Properties predicted by machine learning for possibly hypothetical materials (not simulated directly).

When Sr4Zn3Ni3Ge8Pt2 (Cmcm) is calculated with ML-r²SCAN, the vt is 2.35 km/s.
We ran ML-r²SCAN on Ni5PdCo2 (Immm) and found that its vt is 3.11 km/s.
We ran ML-r²SCAN on Zr5Al3 (I4/mcm) and found that its vt is 3.21 km/s.
We ran ML-r²SCAN on Sr2Pd2Si3 (Cmcm) and found that its vt is 2.88 km/s.
We ran ML-r²SCAN on WRuRhPt (Pmmm) and found that its vt is 3.26 km/s.
When Nb7Fe6Si8 (P-4m2) is calculated with ML-r²SCAN, the vt is 4.02 km/s.
We ran ML-r²SCAN on Ta24Os5Au3 (P-31m) and found that its vt is 2.46 km/s.
We ran ML-r²SCAN on VTi4Mo3 (P4/mmm) and found that its vt is 2.02 km/s.
When HfP2Cu (P4/mmm) is calculated with ML-r²SCAN, the vt is 2.75 km/s.
We ran ML-r²SCAN on Sc3PtO (Cmcm) and found that its vt is 2.78 km/s.
When Ti6In2C (Fm-3m) is calculated with ML-r²SCAN, the vt is 2.99 km/s.
When BaMg4(PO4)3F (Pc) is calculated with ML-r²SCAN, the vt is 3.71 km/s.
We ran ML-r²SCAN on Nb2MnAu3 (P63/mmc) and found that its vt is 2.26 km/s.
When Nb4SnC2Mg (P-6m2) is calculated with ML-r²SCAN, the vt is 3.41 km/s.
When Sr2Ag (Fm-3m) is calculated with ML-r2SCAN+rVV10, the vt is 1.44 km/s.
When CaRh8Ir4 (I4/mmm) is calculated with ML-r²SCAN, the vt is 2.91 km/s.
We ran ML-r2SCAN+U on BaCo4O8 (C2/m) and found that its vt is 3.24 km/s.
When KRa4F10 (I4/m) is calculated with ML-r²SCAN, the vt is 1.78 km/s.
We ran ML-r²SCAN on NaLa(TiO3)2 (P21/c) and found that its vt is 4.04 km/s.
We ran ML-r²SCAN on CaLaCu2 (Cmcm) and found that its vt is 1.69 km/s.
We ran ML-r²SCAN on Cs3InSb2 (Immm) and found that its vt is 1.124 km/s.
When Ca2ScMg8 (C2/m) is calculated with ML-r²SCAN, the vt is 2.99 km/s.
When Ba3AcY2Ag3S9 (Fddd) is calculated with ML-r2SCAN+rVV10, the vt is 2.37 km/s.
When MgP16Pt7 (Ama2) is calculated with ML-r²SCAN, the vt is 3.35 km/s.